aluminum fluoride (10-14) on top of magnesium heptaboride (010) / ML-r²SCAN+rVV10 (remark: this method failed a lab check) / ideal work of separation (W_sep): 1.47 J m-2
PdCoO₂(0001) on top of arsenic triselenide (010) / ML-r²SCAN+rVV10 (remark: this method failed a lab check) / ideal work of separation (W_sep): 2.63 J m-2